These calculated values have been blurred a little, so none is exact

approximate DFT-HSE06 run on SiC (carborundum) [F-43m, #216], V_Si-mediated N_Si diffusion, 3C, charge state +1, unpaired electrons: 2 (remark: In r2SCAN a form with the empty site further from the guest, or the host further rearranged, lies up to 0.4 eV below the lowest compact form; In r2SCAN the search met a form with two or more host atoms on other elements' sites, 6.0 eV under the path's top; The r2SCAN search in 128 sites also met a path whose top is at only about 4.5 eV) finished: energy barrier for three-dimensional migration = 5.09 eV
approximate DFT-r2SCAN run on SnO2 (tin(IV) oxide) [P42/mnm, #136], interstitial tungsten (W_i) diffusion, rutile, charge state +6 (remark: r2SCAN's barrier changed by -0.32 eV from the smaller supercell to the larger, so it may not be converged in the cell's size; In r2SCAN another form that isn't compact lies up to 0.2 eV below the one that the barrier counts from; The lowest form's or the saddle's largest moves, in the smaller cell and then in HSE06, add up to over 0.8 Å, so HSE06's value is less sure) finished: ΔE_m for migration in the (0 0 1) plane = 1.47 eV
approximate DFT-HSE06 run on HfZrO4 [Pc], Si on Hf's site next to Ta on Hf's site, an ordered alloy (remark: some electrons of Si_Hf–Ta_Hf(-2) may be the host's own; some electrons of Si_Hf(-2) may be the host's own) finished: binding energy of the complex (Si_Hf^2- + Ta_Hf^0 → (Si_Hf-Ta_Hf)^2-, > 0 is attractive) = 0.07 eV
approximate DFT-HSE06 run on β-trisilicon tetranitride, silicon antisite on the nitrogen site paired with a nitrogen-site vacancy finished: E_c − ε(3+/2+) = 5.7 eV
approximate DFT-HSE06 run on wurtzite gallium mononitride, substitutional beryllium on the gallium site paired with a gallium-site vacancy (remark: Be_Ga–v_Ga(0) can rearrange into a lower defect; Be_Ga–v_Ga can rearrange into a lower defect) finished: binding energy of the complex (Be_Ga^1- + V_Ga^1+ → (Be_Ga-V_Ga)^0, > 0 is attractive) = 0.92 eV
approximate DFT-HSE06 run on wurtzite aluminium nitride [P63mc, #186], substitutional boron on the aluminum site paired with substitutional carbon on the nitrogen site (remark: B_Al–C_N(+3) has rearranged away from the named sites) finished: binding energy of the complex (B_Al^1+ + C_N^1+ + h⁺ → (B_Al-C_N)^3+, > 0 is attractive) = 2.35 eV
approximate DFT-HSE06 run on diamond cubic elemental silicon [Fd-3m, #227], substitutional bismuth dopant paired with an interstitial nickel atom finished: binding energy of the complex (Bi_Si^0 + Ni_i^0 → (Bi_Si-Ni_i)^0, > 0 is attractive) = 0.11 eV
approximate DFT-HSE06 run on ZrSiO4 [I41/amd], Cl migration by the interstitial mechanism, zircon-type, charge -1 (remark: In r2SCAN a form with the displaced host atom further from the guest, or the host further rearranged, lies up to 0.5 eV below the lowest compact form) finished: migration barrier height along [0 0 1] = 0.48 eV